| Compound | Symmetry | System | Method | Lattice thermal conductivity including grain-boundary scattering (100 nm grains) [W/(m K)] |
|---|---|---|---|---|
| KPr2(CN2)2F3 | C2/c | at 300 K | ML-r2SCAN meta-GGA | 1.72 |
| orthorhombic ammonium dithiocarbamate (NH4CH2NS2) | Pca21 | at T = 300 K | ML-r2SCAN meta-GGA | 1.36 |
| rhombohedral ZnVF6 | R-3 | at T = 300 K | ML-r2SCAN+U | 3.11 |
| orthorhombic LaLu7O12 | I212121 | at T = 300 K | ML-r2SCAN meta-GGA | 4.14 |
| trigonal BaSiWO6 | P312 | at T = 300 K | ML-r2SCAN meta-GGA | 3.16 |
| triclinic Ba2FeWO6 | P1 | at T = 300 K | ML-r2SCAN+U | 2.32 |
| hexagonal Yb4TeBr6 | P63mc | at T = 300 K | ML-r2SCAN meta-GGA | 0.44 |
| Cu2ZrSe2S | C2/m | at 300 K | ML-r2SCAN meta-GGA | 1.30 |
| monoclinic Ra2Si3O8 | P21/c | at T = 300 K | ML-r2SCAN meta-GGA | 1.12 |
| tetragonal ordered Ba0.5Ca0.5Te | P4/mmm | at T = 300 K | ML-r2SCAN+rVV10 | 2.61 |
| rhombohedral NaPaP2 | R-3m | at T = 300 K | ML-r2SCAN+rVV10 | 4.07 |
| monoclinic SmLu3O6 | C2/c | at T = 300 K | ML-r2SCAN meta-GGA | 4.16 |